Surrogate-model predictions

At the ML-estimated r2SCAN+rVV10 level, an InSe(0001) (P63/mmc)/CaPtO3(001) (Cmcm) stack shows a work of interfacial separation of 0.33 J m-2.

At the ML-estimated r2SCAN+rVV10 level, a VTc(111) (Pm-3m)/NbSi2(0001) (P6222) stack shows a work of interfacial separation of 4.52 J m-2.

At the ML-estimated r2SCAN+rVV10 level, an Ir(111) (Fm-3m)/CuInS2(101) (I-42d) stack (remark: this method failed a lab check: work of separation) shows a work of interfacial separation of 2 J m-2.

According to ML-estimated r2SCAN+rVV10, a film of Cr(110) on Y2Si2O7(111) (remark: this method failed a lab check: a work of adhesion's change between two substrates) has a work of separation (WoS) of 1.58 J m-2.

At the ML-estimated r2SCAN+rVV10 level, I41/amd MoB(001) on Cmc21 WP2(010) shows a work of interfacial separation of 2.13 J m-2.

At the ML-estimated r2SCAN+rVV10 level, Pnnm CaBr2(010) on Pnma CaSnO3(100) shows a work of interfacial separation of 0.92 J m-2.

At the ML-estimated r2SCAN+rVV10 level, a RbSmSe2(10-11) (R-3m)/AgBr(100) (Fm-3m) stack shows a work of interfacial separation of 0.49 J m-2.

According to ML-estimated r2SCAN+rVV10, a Sr3P2O8(0001) (R-3m)/CaMg2N2(0001) (P-3m1) stack has a work of interfacial separation of 0.58 J m-2.

According to ML-estimated r2SCAN+rVV10, a CdSe(10-10) (P63mc)/SrZrO3(100) (Pm-3m) stack has a work of interfacial separation of 0.8 J m-2.

According to ML-estimated r2SCAN+rVV10, Im-3m W(100) on Cmcm Zr3AlN(010) has a work of interfacial separation of 4.96 J m-2.

According to ML-estimated r2SCAN+rVV10, a ScAlO3(001) (Pnma)/TlI(010) (Cmcm) stack has a work of interfacial separation of 0.52 J m-2.

At the ML-estimated r2SCAN+rVV10 level, a Zr5Ge3(10-10) (P63/mcm)/YPt3(100) (Pm-3m) stack shows a work of interfacial separation of 4.82 J m-2.

At the ML-estimated r2SCAN+rVV10 level, a Ti6O(0001) (P-31c)/PtAs2(100) (Pa-3) stack (remark: this method failed a lab check: work of separation) shows a work of interfacial separation of 3.7 J m-2.

According to ML-estimated r2SCAN+rVV10, a TiRe(100) (Pm-3m)/HfRu(100) (Pm-3m) stack has a work of interfacial separation of 7.69 J m-2.

At the ML-estimated r2SCAN+rVV10 level, C2/c Cu6Sn5(001) on Pa-3 FeS2(100) (remark: this method failed a lab check: work of separation) shows a work of interfacial separation of 1.09 J m-2.

At the ML-estimated r2SCAN+rVV10 level, a Ni2In3(0001) (P-3m1)/AlSb(111)A (F-43m) stack (remark: this method failed a lab check: work of separation) shows a work of interfacial separation of 1.44 J m-2.

According to ML-estimated r2SCAN+rVV10, an Al(100) (Fm-3m)/Er(0001) (P63/mmc) stack has a work of interfacial separation of 2.73 J m-2.

At the ML-estimated r2SCAN+rVV10 level, a PrMg2(100) (Fd-3m)/PtCoO2(11-20) (R-3m) stack shows a work of interfacial separation of 3.68 J m-2.

At the ML-estimated r2SCAN+rVV10 level, I4/mcm Zr2Si(001) on P212121 KAs(001) (remark: this method failed a lab check: work of separation) shows a work of interfacial separation of 2.16 J m-2.

At the ML-estimated r2SCAN+rVV10 level, a MnIr(112) (P4/mmm)/IrO2(110) (P42/mnm) stack shows a work of interfacial separation of 3.3 J m-2.

At the ML-estimated r2SCAN+rVV10 level, a Nb6C5(11-1) (C2/m)/Ti6Ge5(110) (Ibam) stack shows a work of interfacial separation of 3.82 J m-2.

According to ML-estimated r2SCAN+rVV10, a RuP2(010) (Pnnm)/Ba2TiSi2O8(100) (P4bm) stack has a work of interfacial separation of 1.01 J m-2.

According to ML-estimated r2SCAN+rVV10, a TiB(101) (Pnma)/CuBr(110) (F-43m) stack (remark: this method failed a lab check: work of separation) has a work of interfacial separation of 2.48 J m-2.

According to ML-estimated r2SCAN+rVV10, an YPt3(110) (Pm-3m)/Rb2CaH4(001) (I4/mmm) stack (remark: this method failed a lab check: work of separation) has a work of interfacial separation of 1.43 J m-2.